Surrogate-model predictions

With estimated r2SCAN+rVV10, we obtain for F-43m GaP(110) covered by Pnnm CrB4(100) (remark: this method failed a lab check: work of separation) a work of separation of 2.9 J/m².
With estimated r2SCAN+rVV10, we obtain for P-62m Pd2Si(0001) covered by Fm-3m NiSi2(111) a work of separation of 3.07 J/m².
With estimated r2SCAN+rVV10, we obtain for Pm-3m ScAl3(110) covered by Cmcm CaAg(001) a work of separation of 1.86 J/m².
With estimated r2SCAN+rVV10, we obtain for P63/mmc TiSe(10-10) on Fm-3m Tl2PtCl6(100) (remark: this method failed a lab check: work of separation) a work of separation of 0.46 J/m².
Calculations on Pnma SrCaGe(100) covered by Cmmm Ta5B6(010) with estimated r2SCAN+rVV10 (remark: this method failed a lab check: work of separation) yield a work of separation of 1.4 J/m².
Calculations on Pm-3m ErMg(100) covered by Fd-3m LuIr2(100) with estimated r2SCAN+rVV10 yield a work of separation of 4.21 J/m².
Calculations on Fm-3m Ag(100) covered by Pnma Ir3Si4(100) with estimated r2SCAN+rVV10 yield a work of separation of 2.28 J/m².
Calculations on Fd-3m ZrW2(110) on I41md TaAs(103) with estimated r2SCAN+rVV10 yield a work of separation of 3.64 J/m².
Calculations on R3c BiFeO3(11-20) covered by P-6m2 NbN(10-11) with estimated r2SCAN+rVV10 (remark: this method failed a lab check: work of separation) yield a work of separation of 3.15 J/m².
With estimated r2SCAN+rVV10, we obtain for Pmn2_1 TaIrTe4(001) covered by P6/mmm NdGa2(10-11) a work of separation of 0.9 J/m².
Calculations on C2/m CuAl(10-1) covered by Pm-3m LaMg(100) with estimated r2SCAN+rVV10 yield a work of separation of 2.72 J/m².
Calculations on Na(110)/B-ended TaB2(0001) with estimated r2SCAN+rVV10 (remark: this method has passed no lab check, and failed one on pairs that react) yield a work of separation of 1.82 J/m².